Task: estimate the ML-r2SCAN+rVV10 result for RbIBr₄ in C2/c.
Answer: mh* 4.6 m₀

Task: estimate the ML-r2SCAN+rVV10 result for NaTl₃In₂Cl₆ in C2/m.
Answer: mh* 0.79 m₀